Machine-learning estimates, not calculations

Formula  Space group  System  Method  Migration barrier [eV]
GaSb  -  vacancy-mediated W diffusion on the Ga sublattice, net charge 0  ML-predicted r2SCAN  1.92
BAs  F4̄3m, #216  vacancy-mediated Sb diffusion on the B sublattice, zinc-blende, singly negative  ML-r2SCAN  3.84
BN  P63/mmc  Cd migration by the interstitial mechanism, hexagonal, charge +2  ML-r2SCAN  0.29
Si  -  diffusion of interstitial Se, singly positive  estimated r2SCAN  1.34
AlAs  F-43m  N migration by the interstitial mechanism, zinc-blende, charge -3  surrogate r2SCAN  1.77
ZnS  F4̄3m, #216  diffusion of interstitial Ni, zinc-blende, doubly positive  estimated r2SCAN  0.8
GaP  -  diffusion of interstitial Hf, net charge +4  surrogate r2SCAN  2.34
Al2O3  R-3c  C migration by the interstitial mechanism, corundum, charge +2  ML-estimated HSE06  3.11
CdTe  -  vacancy-mediated Re diffusion on the Cd sublattice, singly positive  ML-estimated r2SCAN  1.94
SnO  P4/nmm, #129  diffusion of interstitial Nb, tetragonal, net charge +5  estimated r2SCAN  1.41
GeO2  P3121  Pt migration by the interstitial mechanism, α-quartz, charge +1  surrogate HSE06  0.71
InP  -  vacancy-mediated W diffusion on the In sublattice, net charge 0  ML-estimated HSE06  2.3
Y3Al5O12  Ia-3d  As migration by the interstitial mechanism, garnet, charge +3  surrogate r2SCAN  1.31